Estimates, from a fitted model

Columns: ML-estimated volume per atom [Å³]; ML-estimated melting point [kelvin]; ML-estimated heat of formation [eV atom⁻¹]; ML-estimated bulk modulus [GPa]
Mg0.99Mn0.01SnF6, 13.55 1155 -3.2 16.5
Ba5SiBr6O4, 27.2 1326 -2.8 36.5
O7AsTb3, 13.28 2059 -3.3 142
Re6Hg2S11, 19.42 1359 -0.51 55
BiAg3Te3, 27.8 807 -0.14 29.6
InCl3 (indium(III) chloride), 26.5 681 -1.4 13.4
AlSr2Na2P3O12, 12.16 1477 -3.0 78
TlZn2Ba2YO7, 15.07 1684 -2.4 108
Co0.06Fe0.94Si2, 12.52 1560 -0.33 171
Cs2KTiBr6, 35.8 899 -1.9 13.7
Li13Cu6Se21, 19.90 828 -0.74 37.2
Mo2CrSe4, 19.30 1295 -0.64 60
Ir2Cd2Ce, 20.6 1416 -0.40 113
Mg3Al2Si2.98Ge0.02O12, 9.35 1917 -3.3 170
LiErSe3Cl4O6, 19.04 708 -1.5 22.7
KBiMo2O8, 14.93 1084 -1.9 49.0
Ca6Sn2NF, 23.6 1683 -1.4 56
TePt5, 16.35 1437 -0.07 215
CdAl2Sr2Sb4Te12, 32.5 940 -0.58 28.8
Be8Li5RbO11, 9.67 1521 -2.7 79
LiH6TeO6F, 9.11 600 -1.3 33.8
BiCa2PO6, 13.91 1502 -2.7 76
TlAgSe0.3S0.7, 23.9 853 -0.25 36.3
CoAs12, 20.3 841 -0.08 73
CsC2Br5, 31.0 455 -0.49 8.5
CuGeF6, 12.22 798 -2.4 24.5
Fe2Ca3O5Se, 14.19 1646 -2.4 99
Sn6Mn6Li (space group P6/mmm), 17.94 1111 -0.09 67
La5NaC2Cl10, 25.8 1165 -2.3 41.4
Cu4Ti5Si4, 14.08 1742 -0.57 149
Mo2CaSb3O12, 14.24 1107 -2.0 57
KSbPbO4, 16.78 1217 -1.6 46.3